A fitted model's guesses for materials that may not exist (not first-principles results)

With ML-r2SCAN, we obtain for Na2SrSnS4 (R3c) a mean lattice thermal conductivity with one isotope of each element at 300 K by the Boltzmann equation in r2SCAN of 0.78 W/(m K).